Machine-learning estimates, not calculations

Crystal  Functional  Remark  Work of separation [J/m2]
MoP(10-10) deposited on Nd2O3(01-11)  ML-predicted r2SCAN+rVV10  this method failed a lab check: work of separation  1.1
Pnma FeB(001) on P4/nmm CaHI(001)  ML-predicted r2SCAN+rVV10  this method failed a lab check: work of separation  0.1